At the ML-r2SCAN+U level, MnIn2Ni3B4O15 (I4/mmm) (300 K) shows a 50% thermal conductivity accumulation frequency of 76.6 cm⁻¹. At the ML-DFT-r2SCAN level, MgGa4P4O (R3m) (300 K) shows a 50% thermal conductivity accumulation frequency of 64.9 cm⁻¹. According to ML-DFT-r2SCAN, Ca2InReO6 (P21/c) (at 300 K) has a 50% thermal conductivity accumulation frequency of 64.0 cm⁻¹. At the ML-DFT-r2SCAN level, beta-zirconium molybdate (300 K) shows a 50% thermal conductivity accumulation frequency of 65.7 cm⁻¹. According to ML-DFT-r2SCAN, AgNi2S3 (P-3m1) (300 K) has a 50% thermal conductivity accumulation frequency of 73.5 cm⁻¹. At the ML-DFT-r2SCAN level, indium fluoride (R-3c) (300 K) shows a 50% thermal conductivity accumulation frequency of 55.9 cm⁻¹. According to ML-DFT-r2SCAN, Zn2SnGeAs4 (Pm) (300 K) has a 50% thermal conductivity accumulation frequency of 42.7 cm⁻¹. At the ML-r2SCAN+rVV10 level, MgSnSbAs (I212121) (300 K) shows a 50% thermal conductivity accumulation frequency of 30.2 cm⁻¹. According to ML-r2SCAN+rVV10, NaIn2AgTe4As4Se6 (I-4) (300 K) has a 50% thermal conductivity accumulation frequency of 20.4 cm⁻¹. At the ML-DFT-r2SCAN level, Na4Li2Ti3O9 (R-3) (300 K) shows a 50% thermal conductivity accumulation frequency of 74.9 cm⁻¹. According to ML-DFT-r2SCAN, K2HfTeO6 (R-3) (300 K) has a 50% thermal conductivity accumulation frequency of 77.2 cm⁻¹. At the ML-r2SCAN+rVV10 level, Sc7AlSb8 (F-43m) (at 300 K) shows a 50% thermal conductivity accumulation frequency of 40.9 cm⁻¹. At the ML-DFT-r2SCAN level, LaGdAl2O6 (R-3c) (300 K) shows a 50% thermal conductivity accumulation frequency of 133 cm⁻¹. According to ML-r2SCAN+rVV10, MgBeSe2 (P2/m) (300 K) has a 50% thermal conductivity accumulation frequency of 63.5 cm⁻¹. According to ML-DFT-r2SCAN, Ca3InP3 (Cmce) (300 K) has a 50% thermal conductivity accumulation frequency of 40.6 cm⁻¹. According to ML-DFT-r2SCAN, RaGd2Ge3S7O3 (Pnma) (300 K) has a 50% thermal conductivity accumulation frequency of 30.9 cm⁻¹. At the ML-DFT-r2SCAN level, Na3FeN2 (Ibam) (300 K) shows a 50% thermal conductivity accumulation frequency of 87.8 cm⁻¹. According to ML-DFT-r2SCAN, CaAc2B6Mo2O19 (P1) (300 K) has a 50% thermal conductivity accumulation frequency of 47.2 cm⁻¹. According to ML-r2SCAN+rVV10, K3(SH)S (P21/c) (300 K) has a 50% thermal conductivity accumulation frequency of 37.4 cm⁻¹. According to ML-DFT-r2SCAN, La23WCl7O34 (Cmcm) (300 K) has a 50% thermal conductivity accumulation frequency of 41.4 cm⁻¹. According to ML-r2SCAN+rVV10, Tl3NaSe2 (P-4m2) (300 K) has a 50% thermal conductivity accumulation frequency of 22.0 cm⁻¹. At the ML-DFT-r2SCAN level, K4Ca2MgSi2N6 (C2/m) (300 K) shows a 50% thermal conductivity accumulation frequency of 81.1 cm⁻¹. At the ML-r2SCAN+U level, Sr4Ti3O10 (Cmce) (at 300 K) shows a 50% thermal conductivity accumulation frequency of 107 cm⁻¹. According to ML-DFT-r2SCAN, KAc6CuSnS13 (Pm) (at 300 K) has a 50% thermal conductivity accumulation frequency of 28.8 cm⁻¹. According to ML-r2SCAN+rVV10, SnP2O6F2 (P-3) (at 300 K) has a 50% thermal conductivity accumulation frequency of 54.1 cm⁻¹. At the ML-DFT-r2SCAN level, aluminum tantalate (C2/m) (300 K) shows a 50% thermal conductivity accumulation frequency of 68.6 cm⁻¹. At the ML-DFT-r2SCAN level, CsCa2(BO3)F2 (R32) (300 K) shows a 50% thermal conductivity accumulation frequency of 64.4 cm⁻¹. According to ML-DFT-r2SCAN, Pm29CdN29S (C2/m) (300 K) has a 50% thermal conductivity accumulation frequency of 58.4 cm⁻¹. At the ML-DFT-r2SCAN level, InMoN3 (P21/m) (300 K) shows a 50% thermal conductivity accumulation frequency of 60.4 cm⁻¹. According to ML-DFT-r2SCAN, thorium(IV) nitride (I-43d) (300 K) has a 50% thermal conductivity accumulation frequency of 56.1 cm⁻¹. At the ML-DFT-r2SCAN level, RaMg6Fe3H20 (Cmc21) (at 300 K) shows a 50% thermal conductivity accumulation frequency of 51.2 cm⁻¹. According to ML-DFT-r2SCAN, scandium bromide (R-3c) (300 K) has a 50% thermal conductivity accumulation frequency of 40.4 cm⁻¹.